Formula & Method & Remark & n-type Schottky barrier height [eV] \\
\hline
NbRh/3C-SiC (100) interface & ML-r2SCAN with HSE06 band edges & this method failed a lab check & 0.6 \\
PtBi on Si(001) & ML-r2SCAN with HSE06 band edges & this method failed a lab check & 0.7 \\
YSb/CdTe (001) interface & ML-r2SCAN with HSE06 band edges & this method failed a lab check & 0.3 \\
RuB$_{2}$/N-terminated diamond (110) interface & ML-r2SCAN with HSE06 band edges & this method failed a lab check & 2.4 \\
HfNi2Si2 on BeTe(110) & ML-r2SCAN with HSE06 band edges & this method failed a lab check & 1.8 \\
V$_{3}$Sb/InAlAs$_{2}$ (110) interface & ML-r2SCAN with HSE06 band edges & this method failed a lab check & 0.5 \\
AuGa$_{2}$/c-BN (110) interface & ML-r2SCAN with HSE06 band edges & this method failed a lab check & 2.3 \\
Mg2Er on diamond(001) & ML-r2SCAN with HSE06 band edges & this method failed a lab check; 4f levels left out & 4.4 \\
Yb$_{3}$Ge$_{5}$/diamond (110) interface & ML-r2SCAN with HSE06 band edges & this method failed a lab check & 4.2 \\
WC/Si (100) interface & ML-r2SCAN with HSE06 band edges & this method failed a lab check & 0.5 \\
YPt$_{2}$/AlN (000$\bar{1}$) interface & ML-r2SCAN with HSE06 band edges & this method failed a lab check & 1.9 \\
Ti$_{2}$Ga/Ga$_{2}$AsP (001) interface & ML-r2SCAN with HSE06 band edges & this method failed a lab check & 0.9 \\
Zr$_{5}$Te$_{4}$/4H-SiC (0001) interface & ML-r2SCAN with HSE06 band edges & this method failed a lab check & 1.0 \\
Sc$_{5}$Si$_{3}$/c-BN (110) interface & ML-r2SCAN with HSE06 band edges & this method failed a lab check & 2.9 \\
ZrMo$_{2}$/AlN (10$\bar{1}$0) interface & ML-r2SCAN with HSE06 band edges & this method failed a lab check & 2.6 \\
NbSn$_{2}$/O-terminated diamond (110) interface & ML-r2SCAN with HSE06 band edges & this method failed a lab check & 3.7 \\
Pt$_{2}$Ge/GaN (10$\bar{1}$0) interface & ML-r2SCAN with HSE06 band edges & this method failed a lab check & 1.1 \\
TaC/H-terminated diamond (111) interface & ML-r2SCAN with HSE06 band edges & this method failed a lab check & 4.7 \\
VPt/InGaAs$_{2}$ (110) interface & ML-r2SCAN with HSE06 band edges & this method failed a lab check & -0.1 \\
Sc$_{3}$In/AlP (001) interface & ML-r2SCAN with HSE06 band edges & this method failed a lab check & 0.3 \\
LaSe/BP (001) interface & ML-r2SCAN with HSE06 band edges & this method failed a lab check & 1.3 \\
HfN/Si (100) interface, with interfacial Pt & ML-r2SCAN with HSE06 band edges & this method failed a lab check & 0.5 \\
PtGe/AlN (000$\bar{1}$) interface & ML-r2SCAN with HSE06 band edges & this method failed a lab check & 2.8 \\
ScRh on Si(110), with segregated Li & ML-r2SCAN with HSE06 band edges & this method failed a lab check & 0.4 \\
Ni3B on diamond(111) & ML-r2SCAN with HSE06 band edges & this method failed a lab check & 4.4 \\
YGe on ZnO(000-1) & ML-r2SCAN with HSE06 band edges & this method failed a lab check & 0.0 \\
PtSb on c-BN(001) & ML-r2SCAN with HSE06 band edges & this method failed a lab check & 3.4 \\
Ni$_{2}$Ge/4H-SiC (0001) interface & ML-r2SCAN with HSE06 band edges & this method failed a lab check & 1.4 \\
Pt2Sn3 on 6H-SiC(000-1) & ML-r2SCAN with HSE06 band edges & this method failed a lab check & 1.0 \\
Ta$_{3}$B$_{4}$/Si (110) interface & ML-r2SCAN with HSE06 band edges & this method failed a lab check & 0.5 \\
AuAl2 on ZnO(0001) & ML-r2SCAN with HSE06 band edges & this method failed a lab check & -0.8 \\
CaAg/Ga$_{2}$AsP (001) interface & ML-r2SCAN with HSE06 band edges & this method failed a lab check & 0.7 \\